Crystal  Method  Remark  Young's modulus E [GPa]
amorphous TeO2-GeO2-Al2O3-TiO2 (molar ratio 54.9:35.2:3.6:6.2)  ML-r2SCAN+rVV10  a learned potential made the glass  53
amorphous Ga52B48 (ρ = 2.461 g/cm³)  ML-r2SCAN+rVV10  a learned potential made the glass  167